These calculated values have been blurred a little, so none is exact

approximate hybrid DFT (HSE06) gives a B–H defect pair (B_C–H_i) in C (Fd-3m) an association energy (> 0 is attractive) for B_C^1- + H_i^1- ⇌ (B_C–H_i)^2- of -1.1 eV.
approximate hybrid DFT (HSE06) predicts that a W–O defect pair (W_Hf–O_i) in HfZrO4 (hafnium zirconium oxide) (Pc) (ordered alloy phase) has an association energy (> 0 is attractive) for W_Hf^1+ + O_i^2- ⇌ (W_Hf–O_i)^1- of 0.6 eV.
approximate hybrid DFT (HSE06) gives a N–Si defect pair (N_O–Si_Hf) in zircon-type HfSiO4 an association energy (> 0 is attractive) for N_O^1- + Si_Hf^0 ⇌ (N_O–Si_Hf)^1- of 0.65 eV.
approximate hybrid DFT (HSE06) gives an Al–Zr defect pair (Al_Hf–Zr_Hf) in ferroelectric orthorhombic HfO2 (remark: the host may rearrange around Al_Hf(+1)) an association energy (> 0 is attractive) for Al_Hf^1+ + Zr_Hf^0 ⇌ (Al_Hf–Zr_Hf)^1+ of 0.05 eV.
approximate hybrid DFT (HSE06) predicts that B on C's site next to B on C's site in 4H-SiC (P63mc) has an association energy (> 0 is attractive) for neutral defects of 0.8 eV.
approximate hybrid DFT (HSE06) gives a Li–N defect pair (Li_Mg–N_O) in periclase (MgO) an association energy (> 0 is attractive) for Li_Mg^1- + N_O^0 ⇌ (Li_Mg–N_O)^1- of -0.36 eV.
approximate hybrid DFT (HSE06) predicts that an O–vacancy defect pair (O_N–v_B) in h-BN (P63/mmc) (remark: v_B(-3) may not be converged; v_B can rearrange into a lower defect) has an association energy (> 0 is attractive) for O_N^1+ + v_B^3- ⇌ (O_N–v_B)^2- of 5.59 eV.
approximate hybrid DFT (HSE06) gives a Be–P defect pair (Be_Ga–P_N) in wurtzite GaN (remark: Be_Ga–P_N can rearrange into a lower defect) an association energy (> 0 is attractive) for neutral defects of 1.15 eV.
approximate hybrid DFT (HSE06) gives a Cl–N defect pair (Cl_O–N_O) in alpha-Al2O3 (remark: Cl_O–N_O(+4) may not be converged; the host may rearrange around Cl_O–N_O(+4)) an association energy (> 0 is attractive) for Cl_O^1+ + N_O^3+ ⇌ (Cl_O–N_O)^4+ of -0.78 eV.
approximate hybrid DFT (HSE06) gives a Ge–H defect pair (Ge_Al–H_i) in wurtzite AlN an association energy (> 0 is attractive) for Ge_Al^1- + H_i^1- ⇌ (Ge_Al–H_i)^2- of 0.08 eV.
approximate hybrid DFT (HSE06) predicts that a P–vacancy defect pair (P_Te–v_Zn) in zinc blende ZnTe (remark: the host may rearrange around P_Te–v_Zn(+1); P_Te–v_Zn can rearrange into a lower defect) has an association energy (> 0 is attractive) for P_Te^1- + v_Zn^0 + 2 h⁺ ⇌ (P_Te–v_Zn)^1+ of 1.33 eV.
approximate hybrid DFT (HSE06) gives a Be–Mg defect pair (Be_In–Mg_In) in ZB InP an association energy (> 0 is attractive) for Be_In^1- + Mg_In^1- ⇌ (Be_In–Mg_In)^2- of -0.64 eV.
approximate hybrid DFT (HSE06) predicts that an In–vacancy defect pair (In_Zn–v_Zn) in wurtzite ZnO has an association energy (> 0 is attractive) for neutral defects of 2.62 eV.
approximate hybrid DFT (HSE06) gives a C–F defect pair (C_Si–F_i) in α-quartz SiO2 (remark: some electrons of C_Si–F_i(-3) may be the host's own; C_Si–F_i(-3) may not be converged; C_Si–F_i can rearrange into a lower defect; some electrons of C_Si(-2) may be the host's own; the host may rearrange around C_Si(-2); F_i can rearrange into a lower defect) an association energy (> 0 is attractive) for C_Si^2- + F_i^1- ⇌ (C_Si–F_i)^3- of -0.74 eV.
approximate hybrid DFT (HSE06) predicts that a N–vacancy defect pair (N_Se–v_W) in 2H-WSe2 has an association energy (> 0 is attractive) for Fermi level in the middle of the gap of -0.58 eV.
approximate hybrid DFT (HSE06) predicts that a F–vacancy defect pair (F_O–v_N) in sinoite (Si2N2O) (remark: F_O–v_N can rearrange into a lower defect; v_N(+3) can rearrange into a lower defect; v_N can rearrange into a lower defect) has an association energy (> 0 is attractive) for Fermi level at the valence band maximum of -1.33 eV.
approximate hybrid DFT (HSE06) predicts that a Sr–H defect pair (Sr_Zr–H_i) in monoclinic ZrO2 (P21/c) (remark: the host may rearrange around Sr_Zr–H_i(+2); a lower state of Sr_Zr–H_i(+2) may be missing; the host may rearrange around Sr_Zr(0)) has an association energy (> 0 is attractive) for Sr_Zr^0 + H_i^1+ + h⁺ ⇌ (Sr_Zr–H_i)^2+ of 0.44 eV.
approximate hybrid DFT (HSE06) gives Sb on Si's site next to Se on Si's site in diamond cubic Si (Fd-3m) an association energy (> 0 is attractive) for Sb_Si^1+ + Se_Si^0 + e⁻ ⇌ (Sb_Si–Se_Si)^0 of 0.44 eV.
approximate hybrid DFT (HSE06) predicts that a F–vacancy defect pair (F_O–v_O) in A-La2O3 has an association energy (> 0 is attractive) for F_O^1+ + v_O^2+ ⇌ (F_O–v_O)^3+ of -0.38 eV.
approximate hybrid DFT (HSE06) predicts that a Sc–vacancy defect pair (Sc_Ce–v_O) in cubic CeO2 (remark: a lower state of Sc_Ce–v_O(0) may be missing; a lower state of v_O(+1) may be missing) has an association energy (> 0 is attractive) for Sc_Ce^1- + v_O^1+ ⇌ (Sc_Ce–v_O)^0 of 0.76 eV.
approximate hybrid DFT (HSE06) gives a Hf–vacancy defect pair (Hf_In–v_Zn) in InGaZnO4 (indium gallium zinc oxide) (P2/m) (ordered alloy phase) (remark: the host may rearrange around v_Zn(0)) an association energy (> 0 is attractive) for neutral defects of 2.81 eV.
approximate hybrid DFT (HSE06) gives a Ga–H defect pair (Ga_Ge–H_i) in diamond-cubic Ge (Fd-3m) an association energy (> 0 is attractive) for Fermi level at the valence band maximum of 0.85 eV.
approximate hybrid DFT (HSE06) predicts that N on O's site next to N on O's site in cubic Y2O3 (Ia-3) has an association energy (> 0 is attractive) for N_O^1+ + N_O^2+ ⇌ (N_O–N_O)^3+ of 4.11 eV.
approximate hybrid DFT (HSE06) gives a Si–O defect pair (Si_In–O_i) in bixbyite In2O3 (Ia-3) an association energy (> 0 is attractive) for Si_In^1+ + O_i^0 ⇌ (Si_In–O_i)^1+ of 1.37 eV.
approximate hybrid DFT (HSE06) gives a Te–vacancy defect pair (Te_As–v_Al) in zinc blende AlAs (remark: v_Al(+1) can rearrange into a lower defect; v_Al can rearrange into a lower defect) an association energy (> 0 is attractive) for Fermi level at the valence band maximum of 0.37 eV.
approximate hybrid DFT (HSE06) gives a F–N defect pair (F_O–N_O) in rutile GeO2 (P42/mnm) an association energy (> 0 is attractive) for neutral defects of 1.81 eV.
approximate hybrid DFT (HSE06) predicts that a Be–Be defect pair (Be_Ga–Be_Ga) in cubic GaSb has an association energy (> 0 is attractive) for Be_Ga^1- + Be_Ga^1- ⇌ (Be_Ga–Be_Ga)^2- of -0.28 eV.
approximate hybrid DFT (HSE06) gives a Ge–vacancy defect pair (Ge_Si–v_Si) in beta-Si3N4 (remark: Ge_Si–v_Si can rearrange into a lower defect; v_Si can rearrange into a lower defect) an association energy (> 0 is attractive) for neutral defects of 0.43 eV.
approximate hybrid DFT (HSE06) gives an Al–Zn defect pair (Al_Ga–Zn_Ga) in β-Ga2O3 (C2/m) an association energy (> 0 is attractive) for Al_Ga^0 + Zn_Ga^1- ⇌ (Al_Ga–Zn_Ga)^1- of 0.04 eV.
approximate hybrid DFT (HSE06) gives C on Si's site next to a vacancy of Ge in zinc-blende SiGe (F-43m) (an ordered alloy) (remark: C_Si–v_Ge(-2) can rearrange into a lower defect; C_Si(0) can rearrange into a lower defect; v_Ge(-3) can rearrange into a lower defect) an association energy (> 0 is attractive) for Fermi level at the conduction band minimum of -0.15 eV.
approximate hybrid DFT (HSE06) gives a N–N defect pair (N_O–N_O) in tetragonal rutile SnO2 an association energy (> 0 is attractive) for N_O^0 + N_O^2+ ⇌ (N_O–N_O)^2+ of 2.5 eV.
approximate hybrid DFT (HSE06) predicts that a F–F defect pair (F_O–F_O) in bixbyite Sc2O3 has an association energy (> 0 is attractive) for F_O^1- + F_O^1- ⇌ (F_O–F_O)^2- of -0.37 eV.